Estimated by a model fitted to DFT

wurtzite-derived Mg$_{2}$PN$_{3}$ (100) with a rhombohedral PdCoO$_{2}$ (01$\bar{1}$5) overlayer | ML-estimated r2SCAN+rVV10 (remark: this method failed a lab check: work of separation) | work of interfacial separation 1.4 J m-2
I-42d CuAlS2(110) on R-3m CaCN2(01-12) | ML-estimated r2SCAN+rVV10 | work of interfacial separation 1.2 J m-2
rhombohedral RbLaO$_{2}$ (10$\bar{1}$4) with a hexagonal ZnO (10$\bar{1}$0) overlayer | ML-estimated r2SCAN+rVV10 | work of interfacial separation 0.9 J m-2
tetragonal Bi$_{2}$O$_{2}$Se (112) with a tetragonal TaO$_{2}$ (110) overlayer | ML-estimated r2SCAN+rVV10 (remark: this method failed a lab check: work of separation) | work of interfacial separation 1.1 J m-2
L12 NbIr$_{3}$ (100) with a tetragonal MnIr (101) overlayer | ML-estimated r2SCAN+rVV10 | work of interfacial separation 5.2 J m-2
tetragonal NiF$_{2}$ (110) with a rhombohedral KNdTe$_{2}$ (10$\bar{1}$4) overlayer | ML-estimated r2SCAN+rVV10 | work of interfacial separation 0.6 J m-2
tetragonal YB$_{4}$ (100) with a hexagonal Nb$_{2}$AlC (0001) overlayer | ML-estimated r2SCAN+rVV10 | work of interfacial separation 3.2 J m-2
Pm-3m VIr3(100) on Im-3m Fe(110) | ML-estimated r2SCAN+rVV10 | work of interfacial separation 5.8 J m-2
tetragonal Nb$_{3}$B$_{2}$ (100) with a tetragonal ZrAl$_{3}$ (101) overlayer | ML-estimated r2SCAN+rVV10 | work of interfacial separation 4.1 J m-2
C2/m Ni3Sn4(20-1) on P6/mmm ZrB2(10-11) | ML-estimated r2SCAN+rVV10 | work of interfacial separation 2.8 J m-2
cubic Mg$_{2}$Sn (111) with a bcc Ta (100) overlayer | ML-estimated r2SCAN+rVV10 (remark: this method failed a lab check: work of separation) | work of interfacial separation 2.1 J m-2
Re(0001) on TiC(001) (rock salt structure) | ML-estimated r2SCAN+rVV10 (remark: this method has passed no lab check, and failed one on pairs that react) | work of separation (WoS) 4 J m-2
cubic Cu$_{3}$NbSe$_{4}$ (110) with a cubic Li$_{2}$Te (110) overlayer | ML-estimated r2SCAN+rVV10 | work of interfacial separation 0.6 J m-2
FeB-structured TiSi (001) with a NiAl (110) overlayer | ML-estimated r2SCAN+rVV10 (remark: this method has passed no lab check, and failed one on pairs that react) | work of separation (WoS) 2.8 J m-2
bcc K (100) with a 413 MAX phase AlTi$_{4}$N$_{3}$ (0001) overlayer | ML-estimated r2SCAN+rVV10 | work of interfacial separation 1.1 J m-2
rhombohedral Ga$_{2}$O$_{3}$ (0001) with a hexagonal WB$_{2}$ (0001) overlayer | ML-estimated r2SCAN+rVV10 (remark: this method failed a lab check: work of separation) | work of interfacial separation 2.9 J m-2
δ-NbN (100) with a hexagonal Ti$_{5}$Si$_{3}$ (10$\bar{1}$0) overlayer | ML-estimated r2SCAN+rVV10 | work of interfacial separation 3.6 J m-2
cation-ordered rock-salt Li$_{3}$NbO$_{4}$ (100) with a C49 ZrSi$_{2}$ (010) overlayer | ML-estimated r2SCAN+rVV10 (remark: this method failed a lab check: work of separation) | work of interfacial separation 1.4 J m-2
L12 HfIr$_{3}$ (100) with a hexagonal VP (10$\bar{1}$0) overlayer | ML-estimated r2SCAN+rVV10 | work of interfacial separation 4.6 J m-2
cubic RbF (100) with a tetragonal Cr$_{5}$B$_{3}$ (001) overlayer | ML-estimated r2SCAN+rVV10 (remark: this method failed a lab check: work of separation) | work of interfacial separation 0.4 J m-2
trigonal SiO$_{2}$ (10$\bar{1}$1) with an orthorhombic Pt$_{3}$Ge$_{2}$ (100) overlayer | ML-estimated r2SCAN+rVV10 (remark: this method failed a lab check: work of separation) | work of interfacial separation 1.7 J m-2
fcc Th (100) with a cubic LaCd (110) overlayer | ML-estimated r2SCAN+rVV10 | work of interfacial separation 1.7 J m-2
orthorhombic K$_{2}$PtS$_{2}$ (001) with a bcc Ta (100) overlayer | ML-estimated r2SCAN+rVV10 (remark: this method failed a lab check: work of separation) | work of interfacial separation 0.4 J m-2
orthorhombic Sr$_{3}$Sn$_{2}$O$_{7}$ (100) with a cubic HoTl (100) overlayer | ML-estimated r2SCAN+rVV10 (remark: this method failed a lab check: work of separation) | work of interfacial separation 1.7 J m-2